Estimated by a model fitted to DFT

Calculations on one Mn atom in place of a host Zr atom as a nearest neighbour of the Cu_Hf substitutional defect in HfZrO4 (Pc) (an ordered alloy) with surrogate HSE06 yield a neutral complex dissociation energy of 0.9 eV.